Machine-learning estimates, not calculations

I41/a CaWO4(112) on C2/c BiO2(111) by ML-predicted r2SCAN+rVV10 -> ideal work of separation (W_sep) 1.22 J m⁻²
cubic GaSb (110) deposited on rhombohedral RbTbSe2 (10-14) by ML-predicted r2SCAN+rVV10 -> ideal work of separation (W_sep) 0.38 J m⁻²
R-3m RbLuO2(0001) on Pnma SrGd2O4(100) by ML-predicted r2SCAN+rVV10 -> ideal work of separation (W_sep) 1.22 J m⁻²
tetragonal AuI (001) deposited on cubic Li2S (110) by ML-predicted r2SCAN+rVV10 -> ideal work of separation (W_sep) 0.21 J m⁻²
P63/mmc Cr2AlC(0001) on Pmmn CuTe(001) by ML-predicted r2SCAN+rVV10 -> ideal work of separation (W_sep) 2.27 J m⁻²
P4/nmm TmOI(001) on P21/c LaTaO4(100) by ML-predicted r2SCAN+rVV10 -> ideal work of separation (W_sep) 0.38 J m⁻²
hexagonal YSi2 (10-11) deposited on monoclinic LaNbO4 (22-1) by ML-predicted r2SCAN+rVV10 (remark: this method failed a lab check: work of separation) -> ideal work of separation (W_sep) 0.98 J m⁻²
hexagonal NbN (10-11) deposited on tetragonal TaO2 (100) by ML-predicted r2SCAN+rVV10 -> ideal work of separation (W_sep) 2.58 J m⁻²
Pnma TiB(101) on Fddd RuGa2(111) by ML-predicted r2SCAN+rVV10 (remark: this method failed a lab check: work of separation) -> ideal work of separation (W_sep) 3.9 J m⁻²
Fm-3m Ag(100) on Fd-3m Ge(111) by ML-predicted r2SCAN+rVV10 (remark: this method failed a lab check: work of separation) -> ideal work of separation (W_sep) 1.93 J m⁻²
trigonal Ge2Sb2Te5 (0001) deposited on cubic Rb2Se (111) by ML-predicted r2SCAN+rVV10 -> ideal work of separation (W_sep) 0.21 J m⁻²
tetragonal NbTe4 (100) deposited on cubic TiTc (110) by ML-predicted r2SCAN+rVV10 -> ideal work of separation (W_sep) 1.93 J m⁻²